Estimates for ideal, clean interfaces

| Formula | Theory | Remark | W_sep [J/m^2] |
|---|---|---|---|
| P4/nmm CaHI(001) on F-43m ZnSe(100) | ML-r²SCAN+rVV10 | - | 0.31 |
| Fm-3m Co2MnSi(111) grown on Fm-3m Ca(100) | ML-r²SCAN+rVV10 | - | 2.77 |
| I-4 Zr3Te(101) grown on P6_3/mmc Hf(0001) | ML-r²SCAN+rVV10 | - | 3.07 |
| Fm-3m YH2(110) grown on Fm-3m ZrO2(110) | ML-r²SCAN+rVV10 | this method failed a lab check: work of separation | 2.97 |
| Ir(001)–CaSnO3(001) interface | ML-r²SCAN+rVV10 | this method failed a lab check: a work of adhesion's change between two substrates | 2.24 |
| P6_3/mmc Tc(10-10) grown on Cmcm TiSi2(001) | ML-r²SCAN+rVV10 | - | 4.57 |
| P6/mmm LaZn5(11-21) grown on Pnma Nb2C(100) | ML-r²SCAN+rVV10 | - | 3.48 |
| I4_1md NbP(101) grown on Pm-3m YAg(111) | ML-r²SCAN+rVV10 | - | 3.07 |
| Fm-3m KF(100) grown on P-3m1 HfS2(0001) | ML-r²SCAN+rVV10 | - | 0.21 |
| P6/mmm ZrB2(10-11) grown on Fm-3m Pt(111) | ML-r²SCAN+rVV10 | - | 4.57 |
| Fm-3m K2Te(111) on R-3c CaCO3(10-11) | ML-r²SCAN+rVV10 | - | 0.54 |
| P4/mmm TiAlN2(001) [rock salt (100)] grown on P6_3/mmc Lu(10-10) | ML-r²SCAN+rVV10 | - | 2.53 |